Approximate values from a learned model for known or invented materials (not simulated directly):

## ZrNbN2(10-14) [R-3m, No. 166]
ML-BEEF-vdW, on RPBE's structures results
adsorption energy of O by BEEF-vdW: -1.1 eV